{"formula": "Rb2AgYCl6", "sg": "#14", "xc": "ML-r²SCAN+rVV10", "CBM effective mass [m_0]": 0.96}